Estimates for ideal, clean interfaces

formula; method; remark; work of separation [J/m²]
V3Sb(110) (Pm-3n)/Mo3Ga(110) (Pm-3n); ML-r²SCAN+rVV10; -; 6.75
Ta5N6(0001) (P63/mcm)/VP(10-10) (P63/mmc); ML-r²SCAN+rVV10; -; 2.36
PdCu3(111) (Pm-3m)/CuMnAs(001) (P4/nmm); ML-r²SCAN+rVV10; -; 3.32
TiAl(101) (P4/mmm)/Zr3Al3C5(0001) (P63/mmc); ML-r²SCAN+rVV10; -; 2.9
F-43m GaN(110) on P212121 BeO2H2(001); ML-r²SCAN+rVV10; -; 1.96
Sr(10-10) (P63/mmc)/ZrNi3(10-10) (P63/mmc); ML-r²SCAN+rVV10; -; 2.31
Li2AgSb(100) (F-43m)/BaCl2(100) (Pnma); ML-r²SCAN+rVV10; -; 0.69
Pm-3m CoGa(110) on Pm-3m ScAl3(100); ML-r²SCAN+rVV10; -; 3.07
Zn(0001) on YAlO3(001) (orthorhombic perovskite structure); ML-r²SCAN+rVV10; this method failed a lab check: a work of adhesion's change between two substrates; 0.72
Co(0001) (P63/mmc)/LaCd(111) (Pm-3m); ML-r²SCAN+rVV10; -; 2.75
Ti3SiC2(0001) (P63/mmc)/Be(0001) (P63/mmc); ML-r²SCAN+rVV10; -; 4.36
ThRh3(111) (Pm-3m)/SrIn2O4(100) (Pnma); ML-r²SCAN+rVV10; this method failed a lab check: work of separation; 2.59